Properties predicted by machine learning for materials that may not exist (not calculations)

Formula; Symmetry; Case; Method; Remark; Result
AlGe2O6; P2_1/c; -; ML-r2SCANh; -; static dielectric constant κ 8.1
Zr9YO20; P1; -; ML-r2SCAN meta-GGA; -; electron effective mass 12.3 m_e
Al11Be5La4O27F; P1; -; ML-r2SCAN+rVV10; -; incompressibility 165 GPa
Ni9Pa2P; Immm; -; ML-r2SCAN meta-GGA; -; ħω_p 2.32 eV
BaSr2RhBO2N; P4/nmm; (001) surface; ML-BEEF-vdW, on RPBE's structures; -; H adsorption energy (BEEF-vdW) -0.04 eV
LaMg3(111) (Fm-3m) grown on WC(10-10) (P-6m2); -; -; ML-r2SCAN+rVV10; this method failed a lab check; ideal work of separation 3.24 J/m²
non-crystalline Y0.62In0.25Si0.13O1.56; -; -; ML-r2SCAN meta-GGA; a learned potential made the glass; E_form -3.15 eV atom⁻¹
Be2Si2SbAs3; P1; -; ML-r2SCANh; without LO-TO splitting; maximum zone-center phonon frequency (no LO-TO splitting) 543 cm-1
non-crystalline Sb0.37Ta0.35Si0.25Ga0.03; -; -; ML-r2SCAN+rVV10; a learned potential made the glass; mass per unit volume 9.25 g/cm3
In6Ca8Sc; R-3; -; ML-r2SCAN meta-GGA; -; ΔH_f -0.45 eV atom⁻¹
LiBr(100) (Fm-3m)/AgYTe2(001) (P-42_1m) heterointerface; -; -; ML-r2SCAN+rVV10 with HSE06 band edges; -; valence band discontinuity ΔE_v (positive if higher in LiBr) -2.64 eV
Be2Ni3Ga; P6_3/mmc; (10-11) slab; ML-r2SCAN meta-GGA; -; E_surf 2.21 J/m²
SrAg2SiTeSe3; Pmm2; -; ML-r2SCAN+rVV10; -; electron effective mass 0.235 m_e
Sc6MoN7; R-3; -; ML-r2SCAN meta-GGA; -; resistivity ρ at 300 K 54 μΩ·cm
P solute in hcp Co at 600 K; -; -; ML-r2SCAN meta-GGA; -; ΔG_seg (bulk → GB) -0.79 eV
Co3CaSr2As3HF2; P2_1/m; -; ML-r2SCAN meta-GGA; -; ħω_p 1.94 eV
film of BaSi6 on diamond(110); -; -; ML-r2SCAN with HSE06 band edges; this method failed a lab check; n-type SBH 4.22 eV
Pd9Ti3Dy2P7; P-6; -; ML-r2SCAN+rVV10; -; ΔH_f -1.01 eV atom⁻¹
In0.375Ga0.625As/Hg0.4375Cd0.4375Mg0.125S0.6875Se0.3125 on InP(110); -; -; ML-HSE06 with spin–orbit coupling; this method failed a lab check; valence band discontinuity ΔE_v (positive if higher in In0.375Ga0.625As) 0.89 eV
Nd2LaO3; I4/mmm; (001) surface; ML-r2SCAN meta-GGA; -; E_vac − E_F 2.54 eV
NaGaNb2O7; C2; -; ML-r2SCAN meta-GGA; without LO-TO splitting; maximum zone-center phonon frequency (no LO-TO splitting) 912 cm-1
AlCoO6Te; P-1; -; ML-r2SCAN meta-GGA; -; hole mass 4.6 m_e
V3Bi on Al2O3, with 2 O/nm² at the interface; -; -; ML-r2SCAN meta-GGA; "a learned potential made the glass; this method failed a lab check"; effective work function (EWF) 4.21 eV
crystalline NbZrTa2 on ZrO2; -; -; ML-r2SCAN meta-GGA; "a learned potential made the glass; this method failed a lab check"; effective work function (EWF) 3.70 eV
RbHB2P2O9; P21/c; at 300 K; ML-r2SCAN meta-GGA; -; isotopically pure κ_ph 1.66 W/m·K
AgMnSe2; R-3m; -; ML-r2SCAN meta-GGA; -; estimated band-gap energy 0.00 eV
Sn(100) (I4_1/amd) grown on ZnPtF6(01-12) (R-3); -; -; ML-r2SCAN+rVV10; this method failed a lab check; ideal work of separation 0.83 J/m²
Tl3Ir on SiO2; -; -; ML-r2SCAN meta-GGA; a learned potential made the glass; work of adhesion W_ad for rigid separation 0.13 J/m²
Sc7AlGa8Sn16; Fmm2; -; ML-r2SCAN meta-GGA; -; shear modulus of elasticity 32.1 GPa
monolayer ZrS2 on Cu(110); -; -; ML-r2SCAN+rVV10; -; work of adhesion W_adh for rigid separation 1.32 J/m²
ThTi2N; Cmmm; (100) slab; ML-r2SCAN meta-GGA; -; E_vac − E_F 3.40 eV
MgGeAsP; I2_12_12_1; -; ML-r2SCAN+rVV10; -; direction-averaged phonon thermal conductivity of the isotopically pure crystal at 300 K from the Boltzmann transport equation with r2SCAN 15.4 W/m·K